Surrogate-model predictions

[surrogate r²SCAN+rVV10] Fd-3m Pd13Te3(100) on F-43m AlSb(100) (remark: this method failed a lab check: work of separation): interface separation energy = 2.82 J/m^2
[surrogate r²SCAN+rVV10] film of orthorhombic CrB (010) on cubic BaNbO3 (100): interface separation energy = 5.26 J/m^2
[surrogate r²SCAN+rVV10] film of fcc Cu (111) on AlB2-type ThNi2 (10-10): interface separation energy = 3.19 J/m^2
[surrogate r²SCAN+rVV10] film of tetragonal TiGa3 (112) on cubic LuS (100): interface separation energy = 1.93 J/m^2
[surrogate r²SCAN+rVV10] film of rutile-type RuO2 (101) on 3C-Ag (111): interface separation energy = 1.21 J/m^2
[surrogate r²SCAN+rVV10] film of cubic Mo3Ga (110) on body-centered cubic Mo (100): interface separation energy = 5.41 J/m^2
[surrogate r²SCAN+rVV10] Fm-3m PrH2(110) on Fd-3m ZnAl2O4(100) (remark: this method failed a lab check: work of separation): interface separation energy = 2.49 J/m^2
[surrogate r²SCAN+rVV10] P6/mmm TiB2(0001) on Fm-3m MgO(100) (remark: this method failed a lab check: work of separation): interface separation energy = 1.07 J/m^2
[surrogate r²SCAN+rVV10] film of γ-Ni (111) on cubic PbF2 (111) (remark: this method failed a lab check: work of separation): interface separation energy = 0.95 J/m^2
[surrogate r²SCAN+rVV10] film of TiSi2 (001) [Fddd] on hexagonal Ta2AlC (0001): interface separation energy = 4.84 J/m^2
[surrogate r²SCAN+rVV10] film of rhombohedral NaRhO2 (0001) on t-HfO2 (101): interface separation energy = 0.78 J/m^2
[surrogate r²SCAN+rVV10] film of tetragonal ThOS (001) on orthorhombic Bi2TeO5 (100): interface separation energy = 0.56 J/m^2
[surrogate r²SCAN+rVV10] P-6m2 LiPd(10-10) on P63/m Nb3Se4(10-10): interface separation energy = 1.7 J/m^2
[surrogate r²SCAN+rVV10] Pnma Ni2Ge(101) on P-6m2 NbN(10-11): interface separation energy = 3.55 J/m^2
[surrogate r²SCAN+rVV10] film of NaCl-type TbAs (100) on tetragonal TiH2 (112): interface separation energy = 1.41 J/m^2
[surrogate r²SCAN+rVV10] film of rhombohedral CaMgC2O6 (10-14) on rhombohedral BaSnF6 (01-12): interface separation energy = 0.84 J/m^2
[surrogate r²SCAN+rVV10] Cmmm Ta5B6(010) on Im-3m Ta(110): interface separation energy = 6.3 J/m^2
[surrogate r²SCAN+rVV10] Pm-3m LaMg(111) on R-3m Ba3V2O8(0001) (remark: this method failed a lab check: work of separation): interface separation energy = 1.34 J/m^2
[surrogate r²SCAN+rVV10] film of tetragonal CuAu (101) on orthorhombic Nb2B3 (111): interface separation energy = 2.81 J/m^2
[surrogate r²SCAN+rVV10] Pm-3m TiRe(110) on P63/mmc Pm(0001): interface separation energy = 3.22 J/m^2
[surrogate r²SCAN+rVV10] film of cubic LaRh2 (110) on hexagonal Mg (10-10): interface separation energy = 2.49 J/m^2
[surrogate r²SCAN+rVV10] film of hexagonal WN (0001) on sillenite-type Bi12GeO20 (100) (remark: this method failed a lab check: work of separation): interface separation energy = 2.69 J/m^2
[surrogate r²SCAN+rVV10] film of tetragonal VNi3 (001) on cubic V3Ge (100): interface separation energy = 5.04 J/m^2
[surrogate r²SCAN+rVV10] film of tetragonal Co2B (101) on A15 W (100): interface separation energy = 5.44 J/m^2